Estimated by a model fitted to DFT

crystal & functional & remark & W_sep [J m-2] \\
\hline
K(100) on top of IrO2(100) & estimated r2SCAN+rVV10 & - & 2.58 \\
NdCd(110) on top of SnSe2(0001) & estimated r2SCAN+rVV10 & this method failed a lab check: work of separation & 2 \\
CoAl(110) on In2O3(01−12) (corundum structure) & estimated r2SCAN+rVV10 & this method failed a lab check: a work of adhesion's change between two substrates & 2.12 \\
Ca(111) in contact with LaGaO3(010) & estimated r2SCAN+rVV10 & this method failed a lab check: a work of adhesion's change between two substrates & 3.34 \\
cubic SrZrO3(100) on top of Rh2S3(100) & estimated r2SCAN+rVV10 & - & 1.64 \\
Nb5Te4(100) on top of LiPb(01-12) & estimated r2SCAN+rVV10 & - & 0.36 \\
P6/mmm VB2(10-12) on F-43m TiCoSb(110) & estimated r2SCAN+rVV10 & this method failed a lab check: work of separation & 3.14 \\
I41/a CaZnF4(001) on Pna21 ZnSiN2(010) & estimated r2SCAN+rVV10 & - & 2.33 \\
RbHoO2(10-14) on top of AlTaO4(010) & estimated r2SCAN+rVV10 & - & 1.18 \\
TaN(11-20) [P-6m2] on top of Mo(100) & estimated r2SCAN+rVV10 & - & 4.38 \\
I-4m2 KGa3(112) on I-4 ZnIn2Te4(100) & estimated r2SCAN+rVV10 & - & 0.91 \\
Hf(0001) on top of NbIr3(111) & estimated r2SCAN+rVV10 & - & 5.42 \\
Ag2F(10-10) on top of Li2Te(110) & estimated r2SCAN+rVV10 & this method failed a lab check: work of separation & 1.18 \\
La2O2Se(01-11) on top of tetragonal GeO2(110) & estimated r2SCAN+rVV10 & - & 0.86 \\
LuIr2(110) on top of NbB(001) & estimated r2SCAN+rVV10 & - & 4.74 \\
TiRe(111) on top of Nb5Te4(110) & estimated r2SCAN+rVV10 & - & 2.65 \\